# Properties predicted by machine learning for materials that may not exist (not simulated directly)

Formula & Symmetry & Method & Remark & Result \\
\hline
trigonal copper scandium aluminum oxide (Cu$_2$ScAlO$_4$) & P312, no. 149 & ML-r2SCAN meta-GGA & - & shear modulus 60 GPa \\
CsMgH3 & R-3m & ML-r2SCAN meta-GGA & without LO-TO splitting & top optical phonon 1242 cm⁻¹ \\